Output of a DFT surrogate for possibly hypothetical materials (not calculations):

Within ML-r²SCAN+rVV10, LaBiSbO6 (space group #14) is found to have an effective mass of a hole (m*_h) of 6 m₀.
Within ML-r²SCAN+rVV10, C12H10AgN5O3 (space group #2) is found to have an effective mass of a hole (m*_h) of 9 m₀.
Cs15Ba6Sn3Bi7P6 (space group #62) was studied in ML-r2SCAN meta-GGA, where its effective mass of a hole (m*_h) equals 2.3 m₀.
Within ML-r²SCAN+U, Ca4VF10 (space group #12) is found to have an effective mass of a hole (m*_h) of 27 m₀.
Within ML-r²SCAN+rVV10, Rb2KGdI6 (space group #5) is found to have an effective mass of a hole (m*_h) of 3.2 m₀.
zinc monoantimonide (space group #61) was studied in ML-r²SCAN+rVV10, where its effective mass of a hole (m*_h) equals 0.23 m₀.
Within ML-r2SCAN meta-GGA, CaZnIr2F12 (space group P42/nmc) is found to have an effective mass of a hole (m*_h) of 17 m₀.
Ra2CrO4S (space group #57) was studied in ML-r²SCAN+U, where its effective mass of a hole (m*_h) equals 2.8 m₀.
Within ML-r2SCAN meta-GGA, CsTcBa2F8 (space group #2) is found to have an effective mass of a hole (m*_h) of 46 m₀.
Rb2(O2)H6 (space group P1) was studied in ML-r2SCAN meta-GGA, where its effective mass of a hole (m*_h) equals 4 m₀.
Within ML-r²SCAN+rVV10, CsGaS2 (space group #15) is found to have an effective mass of a hole (m*_h) of 2.5 m₀.
Na2Se5 (space group #19) was studied in ML-r²SCAN+rVV10, where its effective mass of a hole (m*_h) equals 2.2 m₀.
La5MnOs3O16 (space group #2) was studied in ML-r2SCAN meta-GGA, where its effective mass of a hole (m*_h) equals 7 m₀.
Within ML-r2SCAN meta-GGA, InNb3O8 (space group #11) is found to have an effective mass of a hole (m*_h) of 2.8 m₀.
InGa2BO6 (space group #36) was studied in ML-r2SCAN meta-GGA, where its effective mass of a hole (m*_h) equals 5 m₀.
Within ML-r²SCAN+rVV10, KAcP2Se7 (space group #5) is found to have an effective mass of a hole (m*_h) of 1.2 m₀.